Machine-learning estimates, not calculations

[surrogate HSE06] bixbyite In2O3 in Ia-3, complex of Ca replacing an In atom and substitutional Y on the In sublattice: binding energy (positive if they attract) (Fermi level at the conduction band's bottom) = 0.01 eV
[ML-predicted HSE06] α-quartz SiO2 in P3221, interstitial F next to substitutional Br on the O site: binding energy (positive if they attract) (between neutral defects) = 5.91 eV
[surrogate HSE06] monoclinic ZrO2, interstitial Fe and Ta at a site normally held by Zr side by side: pair binding energy for a Fermi level at mid-gap = -0.15 eV
[ML-estimated HSE06] wurtzite GaN, nearest-neighbor pair of a cobalt atom at an interstitial site and iron substituting for gallium: binding energy (positive if they attract) (between neutral defects) = 1.52 eV
[ML-HSE06] monoclinic HfO2 in P21/c, C on Hf's site next to P on O's site: charge-conserving binding energy for C_Hf(0) + P_O(-1) → C_Hf–P_O(-1) = 2.68 eV
[surrogate HSE06] diamond, N on C's site next to Si on C's site: defect-pair binding energy for N_C(-1) + Si_C(0) → N_C–Si_C(-1) = 1.3 eV
[ML-HSE06] θ-Al2O3 in C2/m, complex of a C_Al substitution and Na replacing an Al atom: complex binding energy with E_F at mid-gap = 1.8 eV
[ML-HSE06] diamond-cubic Ge in Fd-3m, B on Ge's site next to I on Ge's site: binding energy with pair and constituents neutral = 1.24 eV
[ML-HSE06] wurtzite AlN in P63mc, In on Al's site next to Te on N's site: E_B (neutral) = 0.31 eV
[ML-HSE06] diamond cubic Si in Fd-3m, complex of the Si_i defect and N on the Si sublattice at nearest-neighbour separation: binding energy of the neutral pair = 3.06 eV
[ML-HSE06] zinc-blende GaAs in F-43m, Te on As's site next to Y on Ga's site: Fermi-level-dependent binding energy at the valence band's top = 0.05 eV
[ML-predicted HSE06] β-Si3N4, one Se atom in place of a host N atom and P occupying one Si site side by side: binding energy (positive if they attract) (P_Si(-1) + Se_N(+1) → P_Si–Se_N(0)) = 2.08 eV